# Output of a DFT surrogate for materials that may not exist

[ML-r2SCAN+U] Sr2TiTaO5 in C2, no. 5: heat of formation = -3.14 eV per atom
[ML-DFT (r2SCAN)] NiIr3B3 in Pm, no. 6 (remark: without LO-TO splitting): top zone-centre optical mode = 682 cm-1
[ML-r2SCAN+rVV10 with HSE06 band edges] La3Cu3Bi4 in I-43d, no. 220, C_{Bi} (remark: further charges may be stable): (0/−1) thermodynamic transition level above the valence band edge = 0.07 eV
[ML-r2SCAN with HSE06 band edges] TiO2 in Pbcn, O vacancy, in the growth that favours it most (remark: further charges may be stable): ΔHf (EF = E_VBM + Eg/2) = -1.32 eV
[ML-DFT (r2SCAN)] Pt3Rh2 in P-3m1, (11-20) surface: E_vac − EF = 5.28 eV
[ML-r2SCAN+rVV10] monolayer ZrSe2 on TaC(100): unrelaxed work of adhesion = 1.03 J/m²
[ML-r2SCAN+rVV10] LaNbF8 in Pm-3m: heat of formation = -3.73 eV per atom
[ML-DFT (r2SCAN)] glassy Si0.79Al0.21O1.4N0.33 (remark: a learned potential made the glass): static relative permittivity = 5.33